Within ML-DFT-r2SCAN, Ti2Ni4SiP3 in P-4 is found to have a real relative permittivity (n² − k²) at 633 nm of 5.7.
Within ML-DFT-r2SCAN, P5Pd2Bi in I4/mcm is found to have a real relative permittivity (n² − k²) at 633 nm of 7.8.
Within ML-r²SCAN+rVV10, NbScVSe in R3m is found to have a real relative permittivity (n² − k²) at 633 nm of 3.8.
NbCu4Sn in F-43m was studied in ML-DFT-r2SCAN, where its real relative permittivity (n² − k²) at 633 nm equals -5.1.
Within ML-DFT-r2SCAN, Ti6V2Al in Pm is found to have a real relative permittivity (n² − k²) at 633 nm of 1.8.
Ti5Al5CuAg6 in P4/mmm was studied in ML-DFT-r2SCAN, where its real relative permittivity (n² − k²) at 633 nm equals -3.1.
Within ML-DFT-r2SCAN, Y2Al in Pnma is found to have a real relative permittivity (n² − k²) at 633 nm of -1.3.
Ag3Cu3P2 in P63/mcm was studied in ML-DFT-r2SCAN, where its real relative permittivity (n² − k²) at 633 nm equals 7.0.
Within ML-DFT-r2SCAN, CaTiAl4 in P4/nmm is found to have a real relative permittivity (n² − k²) at 633 nm of 2.0.
Within ML-DFT-r2SCAN, Sc2ZnB6 in Pbam is found to have a real relative permittivity (n² − k²) at 633 nm of 3.3.
Within ML-DFT-r2SCAN, Mg8Zn5Ga9Ge2 in Ama2 is found to have a real relative permittivity (n² − k²) at 633 nm of -20.2.
AgCoTi4Ge8 in F-43m was studied in ML-DFT-r2SCAN, where its real relative permittivity (n² − k²) at 633 nm equals 4.9.
TaY2Ga6 in P6/mmm was studied in ML-DFT-r2SCAN, where its real relative permittivity (n² − k²) at 633 nm equals 6.4.
Within ML-DFT-r2SCAN, NiGaAl in Pnma is found to have a real relative permittivity (n² − k²) at 633 nm of -3.7.
Within ML-DFT-r2SCAN, Ta4B4Mo4RuW2 in R-3 is found to have a real relative permittivity (n² − k²) at 633 nm of 2.6.
La2Nb3Si4 in P21/c was studied in ML-DFT-r2SCAN, where its real relative permittivity (n² − k²) at 633 nm equals 5.4.